The numbers that follow are not calculations or measurements: all are machine-learned estimates of what the specified method would give. Some random noise has been added.

The entry for the interface between Sb(0001) and RuB₂(110) containing 2.3 atoms of F per square nanometre (remark: this method has passed no lab check, and failed one on pairs that react) records the surrogate r²SCAN+rVV10 work of separation (relaxed, with the impurity staying on whichever surface gives the lower energy) as 0.74 J/m^2.
The surrogate DFT (r2SCAN) number for the film-substrate work of separation (including relaxation, with the impurity remaining on the surface where it is more stable) of Pt(111) on MgGa₂O₄(001) with 5.8e14 B atoms per square centimetre between them (remark: not checked against measurements) is about 1.50 J/m^2.
The predicted interfacial work of separation (both surfaces relaxed, impurity retained by the one that binds it more strongly) for the interface between Co(0001) and Y₂SiO₅(001) containing an amount of B equivalent to 0.59 ML (remark: this method failed a lab check: a work of adhesion's change between two substrates), using surrogate r²SCAN+rVV10, is 1.5 J/m^2.
With surrogate DFT (r2SCAN), the work of separation for an overlayer of Ti(0001) on HfC(001) with 3.7e14 atoms/cm² of B at the buried interface (remark: not checked against measurements) is 3.32 J/m^2.
In the case of Sb(0001) on NiSi(011) with F at an areal density of 5.0 nm^-2 between them (remark: this method has passed no lab check, and failed one on pairs that react), the relaxed separation work (lower of the values for leaving the impurity on the film or on the substrate) from surrogate r²SCAN+rVV10 is 0.5 J/m^2.
Our surrogate r²SCAN+rVV10 estimate of the impurity-modified work of separation for the interface between Bi(0001) and TaN-terminated tungsten carbide-structured TaN(101̄1) containing C at an areal density of 11.9 nm^-2 (remark: this method has passed no lab check, and failed one on pairs that react) is 0.6 J/m^2.
In the case of Ni(111) bonded to tetragonal zirconia-structured ZrO₂(101) with Cl at 11.0 atoms per nm² in between (remark: not checked against measurements), the film-substrate work of separation (including relaxation, with the impurity remaining on the surface where it is more stable) from surrogate DFT (r2SCAN) is 0.2 J/m^2.
What does surrogate r²SCAN+rVV10 give for the interfacial work of separation of an interface holding N at 11.1 atoms per nm² between Tl(0001) and Ti-terminated Ti₂AlN(0001) (remark: this method has passed no lab check, and failed one on pairs that react)? 1.26 J/m^2.
According to surrogate DFT (r2SCAN), the relaxed adhesion energy (work per area to split the interface, minimized over which surface keeps the impurity) for an interface holding C at an areal density of 11.6 nm^-2 between Pt(001) and LiCl(001) (remark: not checked against measurements) equals about 0.1 J/m^2.
For a system consisting of an interface holding C at 9.2 atoms per nm² between Ru(0001) and Ti-terminated PbTiO₃(100) (remark: not checked against measurements), the surrogate DFT (r2SCAN) relaxed adhesion energy (work per area to split the interface, minimized over which surface keeps the impurity) is about 1.15 J/m^2.
Question: For the In(101)/B-terminated TaB₂(0001) junction incorporating a sheet density of 1.3e15 Al atoms per cm² (remark: this method has passed no lab check, and failed one on pairs that react), what is the work of separation after relaxation in surrogate r²SCAN+rVV10? Answer: about 1.8 J/m^2.
